To the reader: each result here is what a machine-learned model estimates the named functional would give, not a calculation or measurement. Some random noise has been added.

Estimated trapping energy (energy released when the neutral cluster binds one more neutral interstitial) for one F atom in an interstitial position attached to a dopant-vacancy complex of composition C2V in diamond-cubic Ge (Fd-3m, No. 227) (ML-predicted HSE06 hybrid DFT): about 2.3 eV.
The ML-predicted HSE06 hybrid DFT data give the binding energy (positive if they attract) (between neutral defects) for the Ta–Pd complex (Ta_{i}–Pd_{Si}) in diamond cubic Si (Fd-3m) as about 2.1 eV.
For a system consisting of a defect pair of a Pt interstitial defect and substitutional As in germanium, the ML-predicted HSE06 hybrid DFT pair binding energy (isolated defects minus complex) for neutral defects is 0.2 eV.
For the vacancy-centred AlV cluster in diamond cubic Si (Fd-3m) with an extra Mo atom between lattice sites attached (remark: all defects neutral), the interstitial-to-cluster binding energy expected from ML-predicted HSE06 hybrid DFT is 2.36 eV.
The ML-predicted HSE06 hybrid DFT value of the total binding energy (energy released on assembling the neutral cluster from isolated neutral defects) for a vacancy decorated with three B and one Se on adjacent substitutional sites in diamond cubic Si (Fd-3m) is 4.85 eV.
The binding energy (positive if they attract) (between neutral defects) for the Ni_{Si}–S_{Ge} complex in zinc-blende Si0.5Ge0.5 (#216, atomically ordered alloy), according to ML-predicted HSE06 hybrid DFT, is 2.36 eV.
